These calculated values have been blurred a little, so none is exact

Task: estimate the approximate HSE06 result for N replacing an O atom paired with S on the O site in B4 ZnO (remark: N_O–S_O(+4) may not be converged; N_O–S_O can rearrange into a lower defect).
Answer: ε(+4/+3) referenced to the valence band edge 0.02 eV